This document contains no calculations or measurements, only machine-learned estimates of what each named method would give. Some random noise has been added.

The entry for the Mo interstitial trapped by a single As3V defect in diamond cubic Si (Fd-3m) records the ML-predicted HSE interstitial binding energy (relative to the existing neutral cluster and a distant neutral interstitial, positive if bound) as 2.1 eV.
This section concerns a monovacancy with four Al substituted in its first shell in silicon-I with one Mo atom in an interstitial position attached, whose sequential binding energy (energy with which the preformed neutral cluster holds one further neutral interstitial) in ML-predicted HSE is 2.0 eV.
Checked the ML-predicted HSE trapping energy (energy released when the neutral cluster binds one more neutral interstitial) for interstitial Ti held at a complex of one vacancy and four Sn on adjoining lattice sites in Ge and got about 2.0 eV.
In the ML-predicted HSE description of the Bi3MgV cluster in diamond-cubic Ge (Fd-3m), the total neutral-cluster binding energy is 6.28 eV.
The table lists the ML-predicted HSE binding energy E_b for neutral defects (positive = bound) for substitutional F adjacent to substitutional Au in α-germanium as 1.3 eV.
For the Ti–Ta complex (Ti_Si–Ta_i) in diamond cubic silicon, the binding energy Eb for neutral defects (> 0 is attractive) expected from ML-predicted HSE is about 1.5 eV.
ML-predicted HSE puts the pairing energy (energy released on pairing) for neutral pair from neutral constituents for N in an interstitial position neighboring substitutional Cr in Ge at 2.6 eV.
Estimated binding energy Eb for neutral pair from neutral constituents (isolated defects minus complex) for the Zr_{i}-N_{Ge} associate in zinc-blende Si0.5Ge0.5 (chemically ordered alloy) (ML-predicted HSE): 2.6 eV.
